Estimates, from a fitted model

Each compound, then its ML-estimated c lattice parameter [Å]
P-62m NiTlNd: 3.94
I4/mmm Ca2P: 16.8
P4/nmm CdEuAsF: 9.3
P4/nmm CoSrAsO: 9.1
I4/mmm Mg2Ni2Y: 9.7
I4/mmm Y0.5Sc0.5Ni2Ge2: 10.6
P6_3/mmc Lu3In: 6.0
I-4 SnZn2Se4: 11.1
I4/mcm Gd5GePb2: 7.5
R3c LuN6O12: 11.1
P-3m1 Cu2MgAs2: 7.9
P-62m RhAlLi: 4.26
P-62m Ni1.7Se0.3Bi: 5.5
R-3m TiCdN2: 14.1
I4_1md Pt2Se3: 16.8
P-62m CeDyGe: 9.6
R-3c AuMn3Se: 10.6
I-42d K0.98InMn0.02Te2: 8.2
I4/mmm K2Sr2CoSe2N2: 16.8
P-3m1 Sr0.63Ca0.37Al2Ge2: 9.9
I4_1/a Se5O4F22: 10.0
I4/mmm Ca0.8Sr0.2Co1.88As2: 11.6
P4/nmm TmHfPd: 7.2
P6/mmm La0.9212Sr0.0188Os3B2: 3.51
P6_3/m CF2O3SrZn: 9.3
P4/nmm LuCoSbN: 10.2
R-3m Ca3Co7B2: 18.8
P4_2/mnm V0.21Ge0.74S0.06O1.94: 7.3
P63mc SrGa0.97Al0.03PO: 11.4
P63/m PrH2.9Cl0.1O3: 3.72
R3m NdH3Se3O6: 11.2
R-3c Ba3SrRhO6: 13.8